Estimates from a network trained on simulations (not calculations)

La2Pd3PtSb4 [P-4m2] was studied in ML-r²SCAN, where its dip reflectance equals 45.4 %. tetragonal Hf2ScCo9 [#123] was studied in ML-r²SCAN, where its dip reflectance equals 53.0 %. tetragonal ThRu2Si2 [#139] was studied in ML-r²SCAN, where its dip reflectance equals 39.9 %. triclinic Y5Co2Ag2 [#2] was studied in ML-r²SCAN, where its dip reflectance equals 49.2 %. tetragonal Li5RhN4 [#83] was studied in ML-r²SCAN, where its dip reflectance equals 26.5 %. rhombohedral Sr3Mg2Al7 [#166] was studied in ML-r²SCAN, where its dip reflectance equals 60.9 %. Within ML-r2SCAN+rVV10, Y6Ge2SiTe3 [C2/m] is found to have a dip reflectance of 32.8 %. monoclinic Sm3IrFe2 [#12] was studied in ML-r²SCAN, where its dip reflectance equals 47.2 %. Ba4Ir3La [Pm] was studied in ML-r²SCAN, where its dip reflectance equals 43.0 %. Within ML-r²SCAN, monoclinic Np2Au4InGe3 [#6] is found to have a dip reflectance of 51.5 %. hexagonal DyNiZn [#189] was studied in ML-r²SCAN, where its dip reflectance equals 52.6 %. Within ML-r²SCAN, monoclinic YInGa [#12] is found to have a dip reflectance of 52.6 %. monoclinic CoRhAs6 [#12] was studied in ML-r²SCAN, where its dip reflectance equals 48.6 %. Within ML-r2SCAN+rVV10, rhombohedral Sc8Ga3Te4O [#166] is found to have a dip reflectance of 34.9 %. tetragonal Ta4CoZn3 [#139] was studied in ML-r²SCAN, where its dip reflectance equals 49.8 %. Y2CaIr4Ga3 [P63/mmc] was studied in ML-r²SCAN, where its dip reflectance equals 50.4 %. tetragonal ordered Sc3Al0.5Ga0.5 [#123] was studied in ML-r²SCAN, where its dip reflectance equals 36.9 %. tetragonal Y2Ir2Sn [#127] was studied in ML-r²SCAN, where its dip reflectance equals 50.2 %. Within ML-r²SCAN, hexagonal YbPtTe [#189] is found to have a dip reflectance of 33.4 %. Within ML-r²SCAN, monoclinic La3Eu6Y3S4O8 [#10] is found to have a dip reflectance of 12.0 %. cubic Sc2CoRe [#225] was studied in ML-r²SCAN, where its dip reflectance equals 43.8 %. Within ML-r²SCAN, tetragonal YAg4Al8 [#139] is found to have a dip reflectance of 63.7 %. Within ML-r²SCAN, rhombohedral MgTi2Rh4Sn [#166] is found to have a dip reflectance of 44.8 %. SrLa3Ir8 [R3m] was studied in ML-r²SCAN, where its dip reflectance equals 54.5 %.